Machine-learning estimates, not calculations

ML-predicted HSE06 run on alpha-SnO, Hf–Y complex (Hf_{Sn}–Y_{Sn}) finished: binding energy for neutral pair from neutral constituents (isolated defects minus complex) = 0.03 eV
surrogate HSE06 run on InGaZnO4 in P2/m, Se–Y complex (Se_{O}–Y_{Ga}), an ordered alloy finished: binding energy for Se_{O} (q = +4) + Y_{Ga} (q = +1) ⇌ (Se_{O}–Y_{Ga}) (q = +5) (isolated defects minus complex) = 0.44 eV
surrogate HSE06 run on tetragonal SrTiO3, Mg–Mo complex (Mg_{Ti}–Mo_{Sr}) finished: binding energy for Mg_{Ti} (q = -2) + Mo_{Sr} (q = +2) ⇌ (Mg_{Ti}–Mo_{Sr}) (q = 0) (isolated defects minus complex) = 0.33 eV
ML-predicted HSE06 run on zinc-blende SiGe, Al–C complex (Al_{Ge}–C_{i}), an ordered alloy finished: binding energy for Al_{Ge} (q = -1) + C_{i} (q = +1) + h⁺ ⇌ (Al_{Ge}–C_{i}) (q = +1) (isolated defects minus complex) = 1.02 eV
surrogate HSE06 run on Si-I, Ge–Pd complex (Ge_{Si}–Pd_{Si}) (remark: shallow levels aren't counted) finished: (+1/+2) defect level above the top of the valence band = 0.02 eV
ML-HSE06 run on 2H-MoS2 in P63/mmc, Ca–Zr complex (Ca_{Mo}–Zr_{Mo}) finished: binding energy for Ca_{Mo} (q = 0) + Zr_{Mo} (q = -2) + 2 h⁺ ⇌ (Ca_{Mo}–Zr_{Mo}) (q = 0) (isolated defects minus complex) = 0.98 eV
ML-r2SCAN run on bcc Nb in Im-3m, Nb-vacancy-assisted migration of Nb-site Be finished: migration barrier = 0.98 eV
ML-predicted HSE06 run on HfSiO4 in I41/amd, Ba on Hf's site next to interstitial Si finished: binding energy for neutral pair from neutral constituents (isolated defects minus complex) = 9.15 eV
ML-predicted HSE06 run on hexagonal La2O3 in P-3m1, C on O's site next to Cl on O's site finished: binding energy for C_{O} (q = -1) + Cl_{O} (q = +1) ⇌ (C_{O}–Cl_{O}) (q = 0) (isolated defects minus complex) = 0.37 eV
estimated HSE06 run on wurtzite AlN in P63mc, S on N's site next to interstitial Cl (remark: shallow levels aren't counted) finished: (+1/+2) defect level above the top of the valence band = 2.52 eV
ML-r2SCAN run on zinc-blende InP in F-43m, In-vacancy-assisted migration of In-site Mn, q = -4 finished: migration barrier = 1.78 eV
ML-predicted HSE06 run on rock-salt MgO, C–Ti complex (C_{O}–Ti_{Mg}) finished: binding energy for C_{O} (q = +2) + Ti_{Mg} (q = +2) ⇌ (C_{O}–Ti_{Mg}) (q = +4) (isolated defects minus complex) = -0.88 eV
ML-HSE06 run on o-HfO2 in Pca21, C–Ni complex (C_{Hf}–Ni_{Hf}) (remark: shallow levels aren't counted) finished: (-4/-2) defect level below the bottom of the conduction band = 1.53 eV
ML-HSE06 run on wurtzite GaN, C–F complex (C_{N}–F_{N}) (remark: shallow levels aren't counted) finished: (-1/+1) defect level above the top of the valence band = 3.03 eV
surrogate HSE06 run on 4H-SiC, S–Cu complex (S_{C}–Cu_{i}) (remark: shallow levels aren't counted) finished: (+1/+3) defect level above the top of the valence band = 1.48 eV
ML-HSE06 run on diamond-cubic Ge in Fd-3m, P–K complex (P_{Ge}–K_{i}) finished: binding energy for P_{Ge} (q = +1) + K_{i} (q = +1) ⇌ (P_{Ge}–K_{i}) (q = +2) (isolated defects minus complex) = -0.29 eV
estimated HSE06 run on rutile SnO2, Sr–N complex (Sr_{Sn}–N_{i}) finished: binding energy for Fermi energy at the valence band edge (isolated defects minus complex) = 1.04 eV
surrogate HSE06 run on 2H-WSe2 in P63/mmc, H interstitial next to the vanadium interstitial finished: binding energy for neutral pair from neutral constituents (isolated defects minus complex) = 0.93 eV
ML-estimated HSE06 run on α-quartz SiO2 in P3221, P on O's site next to interstitial K finished: binding energy for P_{O} (q = +2) + K_{i} (q = +1) ⇌ (P_{O}–K_{i}) (q = +3) (isolated defects minus complex) = -0.58 eV
estimated HSE06 run on HfZrO4 in Pc, Fe–Ga complex (Fe_{Hf}–Ga_{Zr}), an ordered alloy (remark: shallow levels aren't counted) finished: (0/+1) defect level above the top of the valence band = 0.73 eV
ML-predicted r2SCAN run on zinc-blende ZnS in F-43m, Ru interstitial migration, q = +1 finished: migration barrier = 0.77 eV
ML-predicted HSE06 run on rutile GeO2 in P42/mnm, Hf–La complex (Hf_{Ge}–La_{Ge}) finished: binding energy for Hf_{Ge} (q = 0) + La_{Ge} (q = -1) ⇌ (Hf_{Ge}–La_{Ge}) (q = -1) (isolated defects minus complex) = 0.13 eV
ML-predicted r2SCAN run on YOF in R-3m, Nb migration by the interstitial mechanism, rhombohedral, charge +1 finished: migration barrier = 1.82 eV
ML-estimated HSE06 run on alpha-Al2O3, Ge–Nb complex (Ge_{Al}–Nb_{Al}) finished: binding energy for Ge_{Al} (q = -3) + Nb_{Al} (q = -1) ⇌ (Ge_{Al}–Nb_{Al}) (q = -4) (isolated defects minus complex) = 0.37 eV
ML-predicted HSE06 run on sinoite (Si2N2O), Fe–K complex (Fe_{i}–K_{i}) finished: binding energy for Fe_{i} (q = 0) + K_{i} (q = +1) ⇌ (Fe_{i}–K_{i}) (q = +1) (isolated defects minus complex) = 0.39 eV
surrogate HSE06 run on β-Si3N4, I–O complex (I_{N}–O_{i}) finished: binding energy for neutral pair from neutral constituents (isolated defects minus complex) = 5.55 eV
ML-predicted HSE06 run on zinc-blende GaP, As–Si complex (As_{Ga}–Si_{P}) finished: binding energy for Fermi energy at the conduction band edge (isolated defects minus complex) = 0.44 eV
ML-estimated r2SCAN run on zinc-blende ZnTe in F-43m, Co interstitial migration, q = +3 finished: migration barrier = 0.76 eV
estimated HSE06 run on zircon (ZrSiO4), Nb–Re complex (Nb_{Zr}–Re_{Zr}) finished: binding energy for Fermi energy at mid-gap (isolated defects minus complex) = -0.23 eV
estimated HSE06 run on cubic In2O3, Hf–vacancy complex (Hf_{In}–Va_{O}) finished: binding energy for neutral pair from neutral constituents (isolated defects minus complex) = -0.56 eV
ML-predicted HSE06 run on baddeleyite (ZrO2), Mn–Ni complex (Mn_{i}–Ni_{i}) finished: binding energy for Mn_{i} (q = -1) + Ni_{i} (q = 0) ⇌ (Mn_{i}–Ni_{i}) (q = -1) (isolated defects minus complex) = 0.54 eV
ML-estimated HSE06 run on CuAu-type InGaAs2, Ni–In complex (Ni_{Ga}–In_{i}), an ordered alloy finished: binding energy for neutral pair from neutral constituents (isolated defects minus complex) = 1.29 eV